Estimates, from a fitted model

# ML-estimated energy gap [eV]; ML-estimated highest phonon frequency [cm-1]; ML-estimated compression modulus [GPa]
Cs4FeI6: 2.87 145 11.3
Sr10Al3Ge2Au3Se23: 1.81 376 43.0
TiAs3O6: 2.60 858 32.3
CuSb0.98Bi0.02S2: 1.37 337 48.6
La2CrSbO7: 2.47 757 168
Na8PbO6: 2.70 469 57
ErZn0.01Mn0.99O3: 1.34 654 176
CaZrO0.9S2.1: 2.59 570 90
Na0.1Kr0.9: 10.11 155 4.97
Cs4Hf3S14: 2.58 482 21.5
Si0.6Ge0.4O2: 7.09 1105 44.2
La4S3O4: 2.79 493 89
CsIn0.35W1.65O6: 3.53 994 60
Cs2Sn3Sb1.88Bi0.12S10: 2.20 385 21.3
Li0.87Zn0.13Ge1.8Ga0.2N3: 3.64 859 141
Ca0.97Ti0.52Si1.485Ge0.015O5: 4.10 1061 127
SbO2F (Pm-3m): 3.48 888 65
TiTe0.2H12C4Se1.8Br4: 1.88 2756 10.0
Sc0.08Be0.92Se: 3.20 579 75
InBZn9O12: 2.80 883 139
Nd1.84Ce0.16CuO4: 1.80 557 138
Nb2As2Se7: 1.06 341 33.3
LiYb2PS6: 1.94 550 47.0
Cd0.8GeBi1.2Se4: 0.92 240 38.8
Tl3V2Sb9S29: 1.40 451 25.6
LaReTeO8: 2.89 978 65
AlP0.7Sb0.3: 1.86 434 79
Hf5Be6Se16: 1.48 484 47.8
RbAgCl2: 4.09 177 24.3
RbZrAsO5: 4.72 965 69
KNaBeO2: 4.79 870 58
TlYSe2: 1.54 177 42.0